Properties predicted by machine learning for known or invented materials

With an ML model of a dielectric-dependent hybrid+SOC, we obtain for the SrZr0.25Sn0.75O3/PbHf0.25Ti0.75O3 heterojunction on a (001) PbZrO3 substrate (remark: this method failed a lab check) a CBO (PbHf0.25Ti0.75O3 relative to SrZr0.25Sn0.75O3) of -1.18 eV.
Calculations on the BaHf0.5Ge0.5O3/Ca0.5Pb0.5Sn0.5Ti0.5O3 heterojunction on a (001) LSAT substrate with an ML model of a dielectric-dependent hybrid+SOC (remark: this method failed a lab check) yield a CBO (Ca0.5Pb0.5Sn0.5Ti0.5O3 relative to BaHf0.5Ge0.5O3) of -1.71 eV.